Properties predicted by machine learning:

crystal; space group; case; functional; formation energy [eV]
Ni3Ir; I4/mcm, no. 140; neutral Ir-site vacancy, Ir-rich; ML-DFT-r2SCAN; 1.7
K2MgGe3Te7; P1; neutral Te vacancy, Te-rich; ML-r²SCAN+rVV10; 0.8
Li2Sn2Se3; P-1; neutral Li vacancy, Li-rich; ML-r²SCAN+rVV10; 2.3
Cu2Bi2O5; Pna21, no. 33; neutral O-site vacancy, O-rich; ML-DFT-r2SCAN; 2.3
PdAgZn2; P4/mmm, no. 123; neutral Ag-site vacancy, Ag-rich; ML-DFT-r2SCAN; 0.6
La6Au2NS; P21/c; neutral N vacancy, N-rich; ML-DFT-r2SCAN; 3.7
Sc6Sr2N; Fm-3m; neutral N vacancy, N-rich; ML-DFT-r2SCAN; 4.2
Cs2ZnTe2; Ibam; neutral Te vacancy, Te-rich; ML-r²SCAN+rVV10; 3.2
InTaS2; P-6m2; neutral In vacancy, In-rich; ML-r²SCAN+rVV10; 0.6
Ca2Si7O16; R-3, no. 148; neutral Si-site vacancy, Si-rich; ML-DFT-r2SCAN; 13.3
Ba2CuFeO3S; P63/m; neutral Ba vacancy, Ba-rich; ML-DFT-r2SCAN; 5.5
GeB4O2N4; P-1, no. 2; neutral N-site vacancy, N-rich; ML-DFT-r2SCAN; 6.9
BaNi2(PO4)2; R-3, no. 148; neutral Ba-site vacancy, Ba-rich; ML-r²SCAN+U; 11.7
TaCa3; Pmmn; neutral Ca vacancy, Ca-rich; ML-DFT-r2SCAN; 1.3
Mg2Fe3O8; P-1, no. 2; neutral Mg-site vacancy, Mg-rich; ML-r²SCAN+U; 8.3
SrBe2O3; P42/nmc, no. 137; neutral Sr-site vacancy, Sr-rich; ML-DFT-r2SCAN; 9.0
Ho6Ga5; Immm, no. 71; neutral Ho-site vacancy, Ho-rich; ML-DFT-r2SCAN; 1.7
CuMgV(PO4)3; P-1, no. 2; neutral O-site vacancy, O-rich; ML-DFT-r2SCAN; 2.7
ZnSc4Ti(AsO4)6; Imm2, no. 44; neutral O-site vacancy, O-rich; ML-DFT-r2SCAN; 1.9
Y4CuBiSb4Se6; Pmmm; neutral Se vacancy, Se-rich; ML-DFT-r2SCAN; 3.1
LiMn(AgO3)(OH); Pmn21, no. 31; neutral Li-site vacancy, Li-rich; ML-DFT-r2SCAN; 4.4
Ti3ScN; Cmcm, no. 63; neutral N-site vacancy, N-rich; ML-DFT-r2SCAN; 4.8
EuHfSc2In2N6; Cm, no. 8; neutral Eu-site vacancy, Eu-rich; ML-DFT-r2SCAN; 3.2
As9Ir2OsN3; P1, no. 1; neutral N-site vacancy, N-rich; ML-DFT-r2SCAN; 1.5